Estimates, from a fitted model

Columns: ML-estimated bandgap [eV]; ML-estimated Debye temperature [K]
Pmn21 Cd1.97Hg0.03GaAgS4: 2.2, 230
Ge0.89Sn0.11O2: 4.4, 570
Bi$_{3}$Sb$_{0.97}$S$_{0.03}$O$_{7}$: 2.9, 270
NaDyPb$_{2}$Se$_{6}$: 1.1, 170
Bi$_{2}$Sn$_{2}$SeS$_{4}$: 0.9, 200
Al$_{0.75}$Ga$_{0.25}$VTe$_{2}$O$_{8}$: 2.9, 370
Zn$_{1.92}$Hg$_{0.08}$SeS: 2.7, 290
Cu2.5Ag2.5Si2S7: 2.5, 270
HgHoRbTe$_{3}$: 1.7, 130
ordered Zn$_{0.5}$Hg$_{0.5}$S: 1.7, 220
ScCo$_{0.1}$Fe$_{0.9}$O$_{3}$: 2.0, 590
Nd$_{3}$TaPt$_{2}$O$_{11}$: 2.2, 380
Ir$_{0.1005}$Rh$_{0.5695}$S$_{2}$: 1.3, 410
LaGdS$_{3}$: 2.1, 280
Cs$_{3}$Sb$_{5}$Se$_{9}$: 1.4, 140
EuI$_{3}$O$_{10}$: 3.1, 250
Ni$_{0.558}$Pt$_{0.372}$S: 0.36, 290
Ga$_{1.87}$Cu$_{0.13}$S$_{2.6}$: 2.5, 310
P212121 RbVTeO6: 2.4, 340